A fitted model's guesses for real and hypothetical materials (not simulated directly)

| formula | symmetry | case | functional | remark | result |
|---|---|---|---|---|---|
| C$_{14}$H$_{12}$Br$_{2}$S$_{2}$Pb | C2/c, no. 15 | - | ML-r²SCAN+rVV10 | - | estimated band gap 2.45 eV |
| Zr$_{5}$Pb$_{3}$P | P6$_{3}$/mcm, no. 193 | - | ML-DFT (r2SCAN) | without LO-TO splitting | ω$_{max}$(Γ) 346 cm^-1 |
| MnGa2TeO8 | Cmmm | at 300 K | ML-r²SCAN+U | - | κ$_{lat}$ without phonon-isotope scattering 23.0 W/m-K |
| Ta$_{6}$Nb$_{9}$RuN$_{16}$ | Cmce, no. 64 | - | ML-DFT (r2SCAN) | - | estimated band gap 0.00 eV |
| single-layer MoSe$_{2}$ covered by a-Si$_{0.6}$Zr$_{0.4}$O$_{1.71}$N$_{0.19}$ | - | - | ML-r²SCAN with hybrid band edges | a learned potential made the glass; this method failed a lab check | electron tunneling barrier 1.75 eV |
| Ti4Pd2In5 | P2/m | (201) surface | ML-r²SCAN+rVV10 | - | surface energy γ 1.43 J m-2 |
| Cs$_{2}$PO$_{3}$F | Pnma, no. 62 | - | ML-DFT (r2SCAN) | without LO-TO splitting | ω$_{max}$(Γ) 1192 cm^-1 |
| Fe$_{3}$GdO | Pm$\bar{3}$m, no. 221 | (110) slab | ML-r²SCAN+rVV10 | - | workfunction 3.46 eV |
| Li$_{2}$SiO$_{3}$(100) with a Cu$_{3}$Au(111) overlayer | - | - | ML-r²SCAN+rVV10 with HSE06 band edges | - | electron barrier height 3.72 eV |
| DyRhPb | P6$_{3}$/mmc, no. 194 | - | ML-DFT (r2SCAN) | - | plasma frequency 4.49 eV |
| crystalline Pd3W on amorphous HfSiO4 | - | - | ML-DFT (r2SCAN) | a learned potential made the glass; this method failed a lab check | effective workfunction Φ$_{eff}$ 4.79 eV |
| AuMn$_2$LaTe$_2$O$_{12}$ | C2/c | - | ML-r²SCAN+U | - | bulk modulus K 118 GPa |
| MgSnN$_{2}$ | P$\bar{4}$m2, no. 115 | - | ML-DD-RSH-CAM with spin-orbit coupling | - | estimated band gap 2.43 eV |
| CrSb$_{2}$ | P2$_{1}$/m, no. 11 | - | ML-DFT (r2SCAN) | - | estimated band gap 0.00 eV |
| amorphous magnesium-germanium-tellurium-selenium (33 at.% Mg, 9 at.% Ge, 43 at.% Te and 15 at.% Se) | - | - | ML-r²SCAN with HSE06's shift | a learned potential made the glass; this method failed a lab check | estimated E$_{Tauc}$ 1.51 eV |
| YAlO$_{3}$(001) with a Cu$_{3}$Au(111) overlayer | - | - | ML-r²SCAN+rVV10 | this method failed a lab check | W$_{sep}$ 1.16 J m-2 |